Throughout this document, values are a machine-learned model's estimates of what the named functional would produce, not calculations or measurements. Some random noise has been added.

For reference, the ML-r²SCAN+rVV10 work of separation (relaxed separated slabs minus the joined interface, per unit area, with the impurity on its preferred side) for Tl(0001) bonded to B-ended TaB2(0001) (aluminium diboride structure) with an amount of fluorine equivalent to 1.43 ML in between (remark: this method has passed no lab check, and failed one on pairs that react) is about 0.3 J/m^2.
Note that the ML-r2SCAN best-site segregation energy (interface minus semiconductor interior) for a substitutional tellurium atom at the buried interface of ZrSi-covered Si(110) (remark: an idealized interface) is -1.5 eV.
ML-HSE06 puts the pair stabilization energy (energy saved by combining two neutral defects into a neutral complex) for a single vanadium adatom directly beside an adsorbed lithium atom in MoSe2 monolayer at 1.3 eV.
For Br on Si's site next to Na on Ge's site in zinc-blende SiGe (F-43m, an ordered alloy), the E$_b$ for neutral pair from neutral constituents (positive means attraction) expected from ML-HSE06 is 3.4 eV.
Note that the ML-HSE06 binding energy (positive if they attract) (between neutral defects) for the C–Ru complex (C_P–Ru_i) in InP is about 2.23 eV.
ML-r2SCAN | the TiIr/Si(001) interface with substitutional magnesium (remark: an idealized interface) | best-site segregation energy (interface minus semiconductor interior) | -2.9 eV
For bismuth occupying one Si site at the Si(111) face beneath a layer of Mo3Ge (A15) (remark: an idealized interface), the ML-r2SCAN interfacial dopant segregation energy is about -0.35 eV.
